Predictions of a model fitted to DFT (not first-principles results)

Compound, Space group, System, Theory, Energy of adsorption of OH (GGA-RPBE) [eV]
Y6Zn2Bi, Immm, (011) surface, ML-RPBE, -2.46